Surrogate-model predictions

formula; theory; remark; work of separation [J/m²]
tetragonal zinc germanium arsenide (100)/cubic VFeSb(100) junction; estimated r2SCAN+rVV10; -; 2.52
cubic lanthanum monoselenide (100)/orthorhombic osmium diphosphide (010) junction; estimated r2SCAN+rVV10; this method failed a lab check: work of separation; 1.93
Cd(0001) on TiO2-ended SrTiO3(001) (cubic perovskite structure); estimated r2SCAN+rVV10; this method failed a lab check: a work of adhesion's change between two substrates; 0.69
Mn5Si3-type pentatitanium trisilicide (10-11)/cubic potassium selenide (110) junction; estimated r2SCAN+rVV10; this method failed a lab check: work of separation; 1.11